Estimated by a model fitted to DFT

[surrogate r2SCAN+rVV10] R-3m B6As(10-11) on Fm-3m HfO2(110): work of separation = 0.95 J/m²
[surrogate r2SCAN+rVV10] P6/mmm YCu5(10-10) on C2/c Ta6S(100): work of separation = 2.96 J/m²
[surrogate r2SCAN+rVV10] Pm-3m ScF3(110) on P63mc PbI2(0001): work of separation = 0.17 J/m²
[surrogate r2SCAN+rVV10] hexagonal MoC(10-10) on rhombohedral RbTbSe2(10-11) (remark: this method failed a lab check: work of separation): work of separation = 0.58 J/m²
[surrogate r2SCAN+rVV10] D019 Ti3Al(0001) on cubic Rb2Te(111) (remark: this method failed a lab check: work of separation): work of separation = 0.96 J/m²
[surrogate r2SCAN+rVV10] Im-3m Na(100) on P42/mnm IrO2(110): work of separation = 2.3 J/m²
[surrogate r2SCAN+rVV10] tetragonal Mn3Ga(001) on cubic V3Sb(100): work of separation = 3.64 J/m²
[surrogate r2SCAN+rVV10] Pm-3m TbHg(100) on Ibam SiSe2(010) (remark: this method failed a lab check: work of separation): work of separation = 2.41 J/m²
[surrogate r2SCAN+rVV10] orthorhombic NiFe2O4(100) [spinel (110)] on orthorhombic LaYO3(100): work of separation = 2.77 J/m²
[surrogate r2SCAN+rVV10] hexagonal MoSe2(0001) on tetragonal AgLaOS(001): work of separation = 0.69 J/m²
[surrogate r2SCAN+rVV10] tetragonal InGaP2(112) [zincblende (110)] on tetragonal CuGaSe2(110): work of separation = 1.47 J/m²
[surrogate r2SCAN+rVV10] R-3m Y2C(0001) on I41/amd Mg2NF(101) (remark: this method failed a lab check: work of separation): work of separation = 1.06 J/m²
[surrogate r2SCAN+rVV10] body-centered cubic Mo(100) on D019 Ti3Al(10-10): work of separation = 4.8 J/m²
[surrogate r2SCAN+rVV10] Al(001)/LiTaO3(10−10) (lithium niobate type) stack (remark: this method failed a lab check: a work of adhesion's change between two substrates): work of separation = 1.09 J/m²
[surrogate r2SCAN+rVV10] P63/mmc Ti2GaN(10-11) on Im-3m Ta(100): work of separation = 3.35 J/m²
[surrogate r2SCAN+rVV10] Im-3m Ta(110) on P63/mmc Sr(0001): work of separation = 1.94 J/m²